# ML estimates for real and hypothetical materials

| Compound | System | Method | Remark | Result |
|---|---|---|---|---|
| rhodium (Rh) | Si as a dilute alloying solute | ML-r2SCAN meta-GGA | - | enthalpy of dissolution of the solute from its elemental form -1.57 eV |
| amorphous SiO2–HfO2 dielectric stack incorporating a layer of Sn–Gd–O with cation fractions of 75% Sn and 25% Gd | - | ML-r2SCAN meta-GGA | a learned potential made the glass; this method failed a lab check; the HfO2 is largely crystalline | Vth change -0.120 V |